Machine-learning estimates, not calculations

Compound	Method	Remark	Work of separation [J/m²]
HfN (100)/monoclinic Al₂O₃ (100) interface	estimated r2SCAN+rVV10	this method failed a lab check: work of separation	0.8
Bi₂Te₂Se (0001)/monoclinic BiVO₄ (010) interface	estimated r2SCAN+rVV10	-	0.3
Pnma Fe3C(010) on I4/mmm Pt2Si(101)	estimated r2SCAN+rVV10	-	4
LaPd₃ (100)/YbIn (110) interface	estimated r2SCAN+rVV10	-	3.3
NbFeSb (100)/WSe₂ (0001) interface	estimated r2SCAN+rVV10	-	0.9
LiF (100)/BaTe (100) interface	estimated r2SCAN+rVV10	-	0.3
PdGe (111)/NiB (010) interface	estimated r2SCAN+rVV10	-	2.3
Ti₃Al (101̄0)/NbTe₂ (201̄) interface	estimated r2SCAN+rVV10	-	1.9